Q: What does ML-r2SCAN meta-GGA give for Mg2Hf2Bi [Cm]?
A: The σ_abs/V for a small spherical nanoparticle in water at λ = 700–1350 nm is 4.26 μm²/μm³.